Properties predicted by machine learning for materials that may not exist (not simulated directly):

With ML-DFT (r2SCAN), we obtain for the (116) surface of tetragonal K24MgCd7Br40 (I-4m2, No. 119) a surface energy γ of 0.2 J/m2.
Calculations on tetragonal TiCu2Cd (P4/nmm, No. 129) with ML-DFT (r2SCAN) yield a bulk modulus B of 115 GPa.